crystal; symmetry; theory; remark; predicted energy band gap [eV]
Nb1 P3 Si1; P6_3/mmc; ML-HSE06; -; 0.00
Ho2 S2 Te1; Immm; ML-HSE06; 4f levels left out; 2.52
Ti2W3O12; P-1; ML-HSE06; -; 0.77
RhCS3; P21/m; ML-HSE06; -; 0.00
C14H17ClN2OS2; P-1; ML-HSE06; -; 3.71
C12H28Cl2CuN4O2; P-1; ML-HSE06; -; 3.48
Ca2 F1 Ga3 Ge3 O12; P2_1/m; ML-HSE06; -; 4.99
Au1 O2 Sc1; R-3m; ML-HSE06; -; 2.97
Li6VTe4Cl3; R3; ML-HSE06; -; 1.50
AlNb5O14; P-1; ML-HSE06; -; 3.89
V5Co2Te4S5; F-43m; ML-HSE06; -; 0.50
S8 Se3 Sr4 Ti2 Tl4; Cc; ML-HSE06; -; 2.61